Surrogate-model predictions (not first-principles results)

compound  space group  functional  shear modulus [GPa]
Zr2Sn5Rh6  Pnma  ML-r²SCAN  60
Mg14Ta9B30C  P1  ML-r²SCAN  133